Estimates, from a fitted model

Columns: ML-estimated m_e* [m0]; ML-estimated Debye characteristic temperature [K]; ML-estimated bandgap [eV]; ML-estimated high-frequency relative permittivity; ML-estimated linear thermal expansion coefficient [ppm/K]
Ga2O | 0.257, 328, 1.37, 9.9, 16.6
GaAs0.32Sb0.68 | 0.0390, 291, 0.69, 13.6, 6.6
Bi12Fe3Lu2Te24 | 0.60, 165, 0.10, 26.8, 14.9
PbCaO3 | 0.501, 380, 2.32, 5.1, 11.2
Al1.9Zn0.1Se3 | 0.282, 272, 3.20, 5.3, 9.5
CaS0.9O0.1 | 0.482, 433, 4.43, 4.44, 13.8
Zn2GeS4 | 0.495, 317, 3.12, 5.4, 8.4
tetragonal CsSe (I4/mcm, tetragonal) | 0.82, 120, 2.06, 3.65, 30.2
PbBr4 | 0.90, 102, 2.12, 4.84, 32.3
Tl2.97Rb0.03VS4 | 1.97, 146, 1.76, 7.2, 22.3
GaSbSe4 | 0.56, 180, 1.68, 7.8, 12.2
HgHo2Se4 | 0.150, 176, 1.30, 7.1, 8.1
SrBi3.96Y0.04Se7 | 0.177, 176, 0.56, 17.0, 15.1
Ge0.05Sn0.95Se | 0.185, 191, 0.85, 16.9, 16.3
RuO3 | 1.19, 437, 0.86, 11.6, 9.7
PdCaAs2O7 | 3.03, 361, 2.30, 3.41, 9.0
ZnNa6Se4O16 | 0.56, 333, 4.57, 2.55, 25.2
LaSb3S6 | 0.60, 228, 1.46, 10.2, 15.8
Rb2Ge0.08Si0.92S3 | 1.31, 183, 3.40, 3.37, 28.8
LuLa3O6 | 0.75, 359, 5.21, 3.89, 9.5
Fe5S2I6 | 6.1, 152, 2.51, 5.7, 20.9
Os3ReBr9Cl3 | 5.8, 127, 0.95, 5.7, 23.7
AlSeI7 | 1.22, 98.9, 1.66, 5.6, 33.6
MnCeI5O16 | 27.9, 249, 2.51, 4.23, 19.0
PrRbTe2 | 0.494, 170, 2.23, 6.0, 18.2
Pnnm Cl6Br7 | 2.08, 128, 2.45, 4.35, 49.9